Surrogate-model predictions

Os(0001) deposited on ScPt<sub>3</sub>(100) | ML-estimated r²SCAN+rVV10 | work of separation 4.61 J/m²
PdCoO<sub>2</sub>(01-12) deposited on TaO<sub>2</sub>(100) | ML-estimated r²SCAN+rVV10 | work of separation 1.29 J/m²
Pm-3m SrTl(110) on P6/mmm AlB2(10-12) | ML-estimated r²SCAN+rVV10 | work of separation 1.74 J/m²
Fm-3m LaS(100) on Pnma PtSi(011) | ML-estimated r²SCAN+rVV10 | work of separation 1.97 J/m²
Ti<sub>8</sub>C<sub>5</sub>(01-15) deposited on Nb<sub>2</sub>B<sub>3</sub>(010) | ML-estimated r²SCAN+rVV10 | work of separation 4.38 J/m²
Sr<sub>2</sub>Nb<sub>5</sub>O<sub>9</sub>(001) deposited on Ti<sub>3</sub>Al(0001) | ML-estimated r²SCAN+rVV10 | work of separation 2.35 J/m²
CdO(100) deposited on KBr(100) | ML-estimated r²SCAN+rVV10 | work of separation 0.35 J/m²
TiN(001) on a Hf-terminated SrHfO<sub>3</sub>(010) (orthorhombic perovskite structure) substrate | ML-estimated r²SCAN+rVV10 (remark: this method failed a lab check: a work of adhesion's change between two substrates) | work of separation 2.43 J/m²
SrSn(111) deposited on Ba<sub>3</sub>SnO(110) | ML-estimated r²SCAN+rVV10 | work of separation 0.67 J/m²
TiSi<sub>2</sub>(010) (Fddd) deposited on LaZn(110) | ML-estimated r²SCAN+rVV10 | work of separation 2.4 J/m²
Si(100) deposited on CsAuCl<sub>3</sub>(001) | ML-estimated r²SCAN+rVV10 | work of separation 0.44 J/m²
ZrB<sub>2</sub>(0001) deposited on Hf<sub>3</sub>AlN(021) | ML-estimated r²SCAN+rVV10 | work of separation 6.51 J/m²
SrN<sub>2</sub>O<sub>6</sub>(100) deposited on MoO<sub>3</sub>(100) | ML-estimated r²SCAN+rVV10 | work of separation 0.23 J/m²
β-Co(111) deposited on BaTe<sub>2</sub>(100) | ML-estimated r²SCAN+rVV10 (remark: this method failed a lab check: work of separation) | work of separation 1.41 J/m²
P4/mmm PdHg(101) on R-3c InF3(10-14) | ML-estimated r²SCAN+rVV10 (remark: this method failed a lab check: work of separation) | work of separation 0.78 J/m²
TaB<sub>2</sub>(10-12) deposited on LiH(100) | ML-estimated r²SCAN+rVV10 (remark: this method failed a lab check: work of separation) | work of separation 1.71 J/m²
AgI(100) deposited on Ca<sub>4</sub>As<sub>2</sub>O(001) | ML-estimated r²SCAN+rVV10 | work of separation 0.79 J/m²
Nb<sub>4</sub>N<sub>5</sub>(100) deposited on LaPb<sub>3</sub>(100) | ML-estimated r²SCAN+rVV10 | work of separation 1.8 J/m²
Ra(110) deposited on CuGaS<sub>2</sub>(110) | ML-estimated r²SCAN+rVV10 (remark: this method failed a lab check: work of separation) | work of separation 1.54 J/m²
RbF(100) deposited on cubic CdSe(100) | ML-estimated r²SCAN+rVV10 | work of separation 0.38 J/m²
K(111) deposited on Cu<sub>2</sub>HgSiS<sub>4</sub>(010) | ML-estimated r²SCAN+rVV10 (remark: this method failed a lab check: work of separation) | work of separation 0.88 J/m²
Fm-3m CaS(100) on Fm-3m MgSe(100) | ML-estimated r²SCAN+rVV10 | work of separation 1.07 J/m²
Ti<sub>3</sub>AlN(100) deposited on BiInO<sub>3</sub>(110) | ML-estimated r²SCAN+rVV10 (remark: this method failed a lab check: work of separation) | work of separation 2.2 J/m²
Th(111) deposited on LaYO<sub>3</sub>(110) | ML-estimated r²SCAN+rVV10 (remark: this method failed a lab check: work of separation) | work of separation 1.52 J/m²